# Machine-learning estimates for known or invented materials (not first-principles results)

ML-r2SCAN run on crystalline PtW–a-Al2O3 interface (remark: a learned potential made the glass) finished: unrelaxed work of separation = 2.4 J/m²
ML-r2SCAN run on LiCePu2S4 (P2/m, No. 10) finished: formation energy = -2.1 eV/atom